These notes report only estimates from a machine-learned model of what the named methods would give, not calculations or measurements. Some random noise has been added.

The predicted segregation energy (minimum dopant energy over interface sites minus its energy within the semiconductor) for one N atom in an interstitial position sitting between the Sc film and the Ge(001) surface (remark: an idealized interface), using estimated r2SCAN, is -3.00 eV.
The table lists the estimated r2SCAN interface segregation energy for a substitutional In atom located at the Si(110)/LaGe (relaxed from COD 7222537) boundary (remark: an idealized interface) as -1.4 eV.
Within the estimated HSE06 approximation, the binding energy (energy released when two neutral defects form a neutral pair) for a single Sb atom replacing O paired with substitutional Ga on the Ce site at nearest-neighbour distance in fluorite CeO2 takes the value about 4.0 eV.
Using estimated HSE06, we find that the pair stabilization energy (energy saved by combining two neutral defects into a neutral complex) for GaAs with one Co atom in an interstitial position sitting right next to an empty Ga lattice site is 4.1 eV.
The estimated HSE06 prediction for the pair dissociation energy (energy needed to split the neutral pair into isolated neutral defects) of the Ca_Hf substitutional defect in the first coordination shell of substitutional In on the Hf site in monoclinic HfO2 is about -0.1 eV.
The short answer is that the estimated HSE06 pair dissociation energy (energy needed to split the neutral pair into isolated neutral defects) for the nearest-neighbour configuration of C occupying one O site and a vacancy on the Zn sublattice in ZnO is 0.9 eV.
For SiGe with substitutional Ni on the Si site sitting right next to a single Nb interstitial, the neutral-pair binding energy at the estimated HSE06 level of theory is 2.35 eV.
The estimated r2SCAN prediction for the work of separation (relaxed separated slabs minus the joined interface, per unit area, with the impurity on its preferred side) of Al(001) bonded to Al-ended aluminium diboride-type AlB2(0001) with 6.4e14 atoms/cm² of F in between (remark: not checked against measurements) is about 0.9 J/m².
Question: For the Ag interstitial located at the Si(110)/NiSi2 boundary (remark: an idealized interface), what is the energy of segregation (dopant at the optimal interface site minus dopant in the semiconductor) in estimated r2SCAN? Answer: -1.4 eV.
According to estimated r2SCAN, the relaxed separation work for Ba(110)/rock salt-type TiC(110) with 7.6e14 S atoms per square centimetre between film and substrate (remark: not checked against measurements) equals about 0.5 J/m².
Note on In occupying one Si site at the amorphous Ba0.8La0.2O1.1/Si(001) interface (remark: an idealized interface; a learned potential made the glass): dopant segregation energy with estimated r2SCAN is about -0.55 eV.
For reference, the estimated r2SCAN+rVV10 work of adhesion (energy per area to part the interface into relaxed surfaces, leaving the impurity where the energy is lower) for a layer of W(110) on a substrate of Ga2O3(100) (β-gallia structure) with an amount of Zr equivalent to 0.60 ML sandwiched between them (remark: this method failed a lab check: a work of adhesion's change between two substrates) is 2.9 J/m2.
The estimated r2SCAN segregation energy (energy change on moving the dopant from inside the semiconductor to its most stable interface site) for an extra Ni atom between lattice sites in the interfacial region of Hf/Si(001) (remark: an idealized interface) is about -1.84 eV.
Property: vacancy-dopant cluster binding energy (amount by which the neutral cluster lies below all its isolated neutral parts); system: the dopant-decorated vacancy ZnNV in germanium; estimated HSE06 value: 2.60 eV.
Entry for an extra Co atom between lattice sites at the interface of Si(110) with an overlayer of Pt7Cu (remark: an idealized interface): estimated r2SCAN segregation energy (dopant energy at the best interface site minus that inside the semiconductor) = about -1.8 eV.
In this work, the defect binding energy (pair and separate parts all uncharged, positive means bound) for α-quartz SiO2 containing Ca on the Si sublattice and the Pt_i defect as nearest neighbours at the estimated HSE06 level is 7.8 eV.
At the estimated HSE06 level, the pairing energy (isolated neutral defects minus neutral pair, positive if bound) for the first-neighbour pair formed by As substituting for O and one S atom in place of a host O atom in rock-salt MgO is about -0.14 eV.
With the estimated HSE06 functional, the interstitial-to-cluster binding energy for the vacancy-centred Ga4V cluster in silicon with one Ag atom in an interstitial position attached (remark: all defects neutral) works out to 3.4 eV.
